Estimated by a model fitted to DFT

bixbyite In2O3 [Ia-3], interstitial Li next to an O interstitial
functional: surrogate HSE06
remark: shallow levels aren't counted
transition level below conduction band (+1/-1): 0.62 eV

4H-SiC [P63mc], Au on the Si site next to an extra, interstitial K atom
functional: surrogate HSE06
remark: shallow levels aren't counted
distance of the 0/-1 level below the conduction band: 1.76 eV

m-HfO2, substitutional Be on the Hf site in the first coordination shell of one K atom in place of a host Hf atom
functional: ML-estimated HSE06
remark: shallow levels aren't counted
E_C − ε(0/-1): 4.63 eV

α-Al2O3, calcium on the aluminum site beside boron replacing an aluminum atom
functional: ML-HSE06
remark: shallow levels aren't counted
0/-1 transition level relative to the CBM (downward): 6.53 eV

zinc-blende CdTe, substitutional Ag on the Cd sublattice paired with P on the Te site
functional: ML-HSE06
remark: shallow levels aren't counted
depth of the -1/-2 level below the CBM: 0.92 eV

orthorhombic Si2N2O, complex of iodine replacing an oxygen atom and substitutional scandium on the silicon sublattice
functional: ML-predicted HSE06
remark: shallow levels aren't counted
transition level below conduction band (0/-2): 1.1 eV

wurtzite AlN, O at a site normally held by N in the first coordination shell of an extra C atom between lattice sites
functional: ML-estimated HSE06
remark: shallow levels aren't counted
transition level below conduction band (+1/0): 2.93 eV

anatase (TiO2), F_i interstitial paired with a Mn_i interstitial
functional: surrogate HSE06
remark: shallow levels aren't counted
+3/+2 level below the conduction band minimum: 1.87 eV

silicon, nearest-neighbor pair of an extra, interstitial F atom and a Be_i interstitial
functional: ML-estimated HSE06
remark: shallow levels aren't counted
+1/-1 transition level relative to the CBM (downward): 0.1 eV